These calculated values have been blurred a little, so none is exact

1. ferroelectric orthorhombic HfO2, Al dopant on a Hf site complexed with an Al dopant on a Hf site: approximate HSE06 association energy (Fermi level in the middle of the gap, > 0 is attractive) 0.2 eV
2. 4H-CSi, C-on-Si antisite complexed with a Mg dopant on a Si site: approximate HSE06 association energy (C_Si^0 + Mg_Si^0 -> (C_Si-Mg_Si)^0, > 0 is attractive) 0.76 eV